We used a machine-learned model to estimate what the named method would give for every value below; these are not calculations or measurements. Some random noise has been added.

What does ML-estimated hybrid DFT (HSE06) give for the binding energy (positive if they attract) (between neutral defects) of C on Zn's site next to N on S's site in zinc-blende ZnS (F-43m)? 5.2 eV.
Turning to a C–B defect pair (C_i–B_Ge) in zincblende Si0.5Ge0.5 (ordered alloy structure), the ML-estimated hybrid DFT (HSE06) binding energy (positive if they attract) (between neutral defects) amounts to 2.1 eV.
When Se on the Si sublattice at the junction of ZrC and Si(111) (remark: an idealized interface) is treated with ML-estimated DFT (r2SCAN), the solute segregation energy (energy with the dopant at its preferred interface site less that with it in the semiconductor) is -2.9 eV.
With the ML-estimated DFT (r2SCAN) functional, the relaxed work of adhesion for Pd(001) deposited over Cl at an areal density of 3.3 nm^-2 on B-ended Mo2B(001) (remark: not checked against measurements) works out to 1.5 J m-2.
With exchange and correlation described by ML-estimated DFT (r2SCAN), the energy of segregation (dopant at the optimal interface site minus dopant in the semiconductor) for Al at an interstitial site at the interface that Si(100) forms with RhSi (remark: an idealized interface) is about -3.28 eV.
Within ML-estimated DFT (r2SCAN), the energy of segregation (dopant at the optimal interface site minus dopant in the semiconductor) for the B interstitial at the plane of contact between ZrGe2 and Ge(100) (remark: an idealized interface) comes to -3.12 eV.
With exchange and correlation described by ML-estimated hybrid DFT (HSE06), the binding energy (positive if they attract) (between neutral defects) for Ni on In's site next to Ru on In's site in CuAu-I ordered InGaAs2 (P-4m2, an ordered alloy) is 0.0 eV.
Note on a film of Al(001) on C54-type TiSi2(111) with 6.7e14 atoms/cm² of Si at the interface (remark: this method has passed no lab check, and failed one on pairs that react): work of separation after relaxation with ML-estimated r2SCAN+rVV10 is about 1.5 J m-2.
As for TiAl(101) bonded to polar orthorhombic hafnia-type HfO2(110) with 2.7 atoms/nm² of Al in between (remark: this method failed a lab check: a work of adhesion's change between two substrates), the relaxed work of separation (impurity left on the energetically preferred surface) with ML-estimated r2SCAN+rVV10 comes out at 1.8 J m-2.
When a film of Tl(0001) on TaN-ended ε-TaN-type TaN(11-21) with 3.8e14 atoms/cm² of N at the interface (remark: not checked against measurements) is treated with ML-estimated DFT (r2SCAN), the work of separation (relaxed, with the impurity staying on whichever surface gives the lower energy) is 0.6 J m-2.
The ML-estimated DFT (r2SCAN) work of separation after relaxation for the NiAl(110)/Ta2C(01-12) stack with 8.8e14 Mn atoms per square centimetre between the layers (remark: not checked against measurements) is 3.2 J m-2.
The ML-estimated hybrid DFT (HSE06) binding energy (positive if they attract) (between neutral defects) for a pair made of a substitutional Sb impurity at the O site and the Na interstitial (Sb_O–Na_i) in tetragonal SnO is 1.1 eV.
Going by ML-estimated hybrid DFT (HSE06), the binding energy E_b (positive if bound) for neutral pair from neutral constituents for F_i-Te_O in wurtzite beryllium oxide should be about 2.0 eV.
ML-estimated hybrid DFT (HSE06) | a monovacancy with one Sb substituted in its first shell in diamond-cubic Ge (Fd-3m) after capturing a single Ti interstitial | neutral-interstitial binding energy | 2.6 eV
